Approximate values from a learned model:

When Ca₅Al₁₃Zn₆Ga₃ in R3̄m is calculated with ML-r²SCAN, the predicted band gap is 0.00 eV.
We ran ML-r²SCAN on strontium zinc oxysulfide (SrZnOS) in Cmc2₁ and found that its predicted band gap is 3.05 eV.
When K₄ZnMnV₄Se₁₄ in P4̄ is calculated with ML-r2SCAN+U, the predicted band gap is 0.98 eV.
We ran ML-r²SCAN on Sc2S3 in P63/m and found that its predicted band gap is 1.67 eV.